Estimates, from a fitted model

For each compound: ML-estimated bulk modulus [GPa]; ML-estimated formation enthalpy [eV atom⁻¹]; ML-estimated linear thermal expansivity [10⁻⁶/K]; ML-estimated average atomic volume [Å³ per atom]
Fe0.1Pt0.9 | 270, -0.09, 9.7, 14.77
aluminum monotelluride (AlTe) | 28, -0.52, 16.2, 29.4
EuTiNi2WO8 | 160, -2.44, 9.2, 11.15
Si30N18 | 120, -0.49, 5.2, 12.89
Ca0.48Ho0.52MnO3 | 170, -2.83, 10.6, 10.85
BaHf3Zr9H2O26 | 180, -3.62, 7.5, 12.01
Zr3ZnCo (Pm-3m) | 110, -0.32, 10.5, 18.92
Nd(GaCo)2 | 90, -0.48, 12.1, 16.89
MnGaRh2 | 190, -0.63, 11.3, 13.79
YHgCu2 | 90, -0.30, 18.2, 17.94
KGaSi2O6 | 75, -2.84, 9.6, 12.82
MnBaS3 (No. 62) | 49, -1.45, 15.5, 23.2
LaCrB4 | 190, -0.60, 7.5, 10.94
gadolinium oxynitrate (GdO(NO3)) | 80, -1.82, 15.4, 12.30
InCl3 | 13, -1.40, 29.6, 26.5
Ti3.07Zr1.93Sn3 | 110, -0.60, 11.0, 20.2